Properties predicted by machine learning for real and hypothetical materials.

ML-r2SCAN+rVV10 with HSE06 band edges run on 1L MoSi2N4/1T-TaS2 interface (remark: this method failed a lab check) finished: electron barrier = 1.60 eV
ML-r2SCAN+rVV10 with HSE06 band edges run on 1L BiOCl/graphite interface (remark: this method failed a lab check) finished: electron barrier = -0.01 eV
ML-r2SCAN+rVV10 with HSE06 band edges run on monolayer MoSSe (Se side down) on Au(111) (remark: this method failed a lab check) finished: electron barrier = 0.92 eV
ML-r2SCAN+rVV10 with HSE06 band edges run on 1L MoSe2/Ni(111) interface (remark: this method failed a lab check) finished: electron barrier = 0.82 eV
ML-r2SCAN+rVV10 with HSE06 band edges run on 1L WS2/Ti2CCl2 interface (remark: this method failed a lab check) finished: electron barrier = 0.94 eV
ML-r2SCAN+rVV10 with HSE06 band edges run on 1L antimonene/Ir(111) interface (remark: this method failed a lab check) finished: electron barrier = 0.98 eV
ML-r2SCAN+rVV10 with HSE06 band edges run on 1L WSSe (S side down)/ZrSiS interface (remark: this method failed a lab check) finished: electron barrier = 0.88 eV
ML-r2SCAN+rVV10 with HSE06 band edges run on monolayer PtTe2 on ZrSiSe (remark: this method failed a lab check) finished: electron barrier = 0.92 eV
ML-r2SCAN+rVV10 with HSE06 band edges run on 1L Sb2Te3/CoSi2(110) interface (remark: this method failed a lab check) finished: electron barrier = -0.12 eV
ML-r2SCAN+rVV10 with HSE06 band edges run on 1L PdS2/graphite interface (remark: this method failed a lab check) finished: electron barrier = 0.65 eV
ML-r2SCAN+rVV10 with HSE06 band edges run on monolayer MoSi2N4 on Al(110) (remark: this method failed a lab check) finished: electron barrier = 0.23 eV
ML-r2SCAN+rVV10 with HSE06 band edges run on 1L MoTe2/In(101) interface (remark: this method failed a lab check) finished: electron barrier = 0.36 eV
ML-r2SCAN+rVV10 with HSE06 band edges run on monolayer SnSe2 on PdTe2 (remark: this method failed a lab check) finished: electron barrier = 0.17 eV
ML-r2SCAN+rVV10 with HSE06 band edges run on 1L PtSe2/Ag(110) interface (remark: this method failed a lab check) finished: electron barrier = 0.70 eV
ML-r2SCAN+rVV10 with HSE06 band edges run on monolayer phosphorene on Rh(100) (remark: this method failed a lab check) finished: electron barrier = 0.38 eV
ML-r2SCAN+rVV10 with HSE06 band edges run on monolayer SnS on Al(100) (remark: this method failed a lab check) finished: electron barrier = 0.94 eV
ML-r2SCAN+rVV10 with HSE06 band edges run on 1L SnS/Re(10-10) interface (remark: this method failed a lab check) finished: electron barrier = 0.65 eV
ML-r2SCAN+rVV10 with HSE06 band edges run on 1L α-In2Se3 (tetrahedral In down)/Td-MoTe2 interface (remark: this method failed a lab check) finished: electron barrier = 0.81 eV
ML-r2SCAN+rVV10 with HSE06 band edges run on 1L phosphorene/Sb(01-12) interface (remark: this method failed a lab check) finished: electron barrier = 0.50 eV
ML-r2SCAN+rVV10 with HSE06 band edges run on 1L BiOBr/Pd(111) interface (remark: this method failed a lab check) finished: electron barrier = -0.18 eV
ML-r2SCAN+rVV10 with HSE06 band edges run on monolayer GaTe on Bi(01-12) (remark: this method failed a lab check) finished: electron barrier = 0.59 eV
ML-r2SCAN+rVV10 with HSE06 band edges run on 1L Bi2Se3/Nb(110) interface (remark: this method failed a lab check) finished: electron barrier = -0.42 eV
ML-r2SCAN+rVV10 with HSE06 band edges run on monolayer Bi2Te3 on Tl(10-10) (remark: this method failed a lab check) finished: electron barrier = -0.81 eV
ML-r2SCAN+rVV10 with HSE06 band edges run on monolayer HfSe2 on Cu(111) (remark: this method failed a lab check) finished: electron barrier = 0.17 eV
ML-r2SCAN+rVV10 with HSE06 band edges run on 1L SnO/Nb2CS2 interface (remark: this method failed a lab check) finished: electron barrier = 3.14 eV
ML-r2SCAN+rVV10 with HSE06 band edges run on 1L MoSi2N4/Sn(100) interface (remark: this method failed a lab check) finished: electron barrier = 0.44 eV
ML-r2SCAN+rVV10 with HSE06 band edges run on 1L MoSe2/Zn(10-10) interface (remark: this method failed a lab check) finished: electron barrier = 0.71 eV
ML-r2SCAN+rVV10 with HSE06 band edges run on 1L ZrS2/Rh(111) interface (remark: this method failed a lab check) finished: electron barrier = 0.64 eV
ML-r2SCAN+rVV10 with HSE06 band edges run on 1L GaTe/TiN(100) interface (remark: this method failed a lab check) finished: electron barrier = 0.18 eV
ML-r2SCAN+rVV10 with HSE06 band edges run on 1L MoSe2/Ag(111) interface (remark: this method failed a lab check) finished: electron barrier = 0.46 eV
ML-r2SCAN+rVV10 with HSE06 band edges run on 1L PtTe2/HfN(100) interface (remark: this method failed a lab check) finished: electron barrier = 0.69 eV
ML-r2SCAN+rVV10 with HSE06 band edges run on 1L MoS2/Ti(10-11) interface (remark: this method failed a lab check) finished: electron barrier = 1.01 eV